Estimates, from a fitted model

# ML-estimated bandgap [electronvolts]; ML-estimated highest phonon frequency [cm⁻¹]; ML-estimated thermal conductivity [W/m·K]; ML-estimated formation enthalpy [eV per atom]; ML-estimated hardness [GPa]
Ag3CeCs2O4 = 2.16, 562, 0.9, -1.6, 2.46
Ca2N3Sb = 2.28, 749, 6.6, -0.73, 6.8
La0.42Ti1.58O2.28Cl0.66 = 0.51, 677, 2.6, -3.1, 6.9
Sr2MgB1.92Cu0.08O6 = 4.13, 1305, 3.6, -3.1, 7.9
Bi2Cd2O5 = 2.62, 586, 1.7, -1.2, 3.34
Ce2FeTe3.61Se0.39 = 0.62, 208, 0.9, -1.3, 1.94
DySb2Se4Cl [C2/m] = 1.15, 233, 0.71, -0.9, 1.20
Zr0.04Sn0.96O2 = 3.95, 789, 57, -2.1, 11.9
Na1.68Li0.32PtO3 [#12] = 2.04, 586, 3.8, -1.4, 4.98
K3P4Pr3S20W2 = 2.32, 594, 0.9, -1.2, 2.42
CeSCl0.05Br0.95 = 2.60, 279, 1.2, -2.4, 1.96
AgIn3Sb2Te2 = 0.28, 186, 1.6, -0.23, 1.70
CdO6Se2Tl2 = 3.89, 736, 0.9, -1.0, 1.59
O5Sc2Sr3Te = 3.28, 691, 2.5, -3.3, 5.4
Na0.94Li0.06InSe2O6 = 4.76, 849, 2.0, -1.4, 2.88
Bi4Se13Zn7 [#12] = 1.18, 226, 0.75, -0.57, 1.37
LiFe0.96Mn0.04P2O7 = 2.49, 1244, 4.1, -2.4, 7.3
Ag2In2Se6Sn = 1.30, 243, 0.61, -0.45, 1.60
LiZr2PrS6 = 1.66, 403, 1.2, -1.9, 3.08
CuF25Rb7Ti3Zr = 3.77, 667, 1.2, -3.4, 2.25
Ga1.9La0.05S2.95 = 3.03, 412, 2.0, -1.1, 4.54
CrI2O12SeTl2 [#14] = 2.81, 920, 1.0, -0.9, 2.30
ordered Zn0.5Cd1.5SeCl2 = 2.85, 293, 0.9, -1.1, 0.92
Fe8O58Si17Zn12 = 2.96, 1026, 4.3, -2.5, 10.7
Er0.3Y0.7Cl3 = 6.15, 319, 1.4, -2.6, 1.11
Sb2Te1.79Se1.21 = 0.34, 175, 1.0, -0.17, 0.81
AsIS4Sn3 = 1.74, 350, 0.78, -0.42, 1.28
Ba2Ge2MnOS6 = 3.15, 638, 1.1, -1.5, 2.40
CdSn0.8Zn0.2As2 = 0.39, 239, 3.0, -0.16, 3.08
In5Mg4NaS12 = 2.88, 385, 1.9, -1.1, 2.52
Cu1.7Zn1.3InS4 [F-43m] = 1.80, 343, 3.7, -0.71, 2.61
Zn0.31Be0.69Te = 2.76, 479, 13, -0.50, 3.00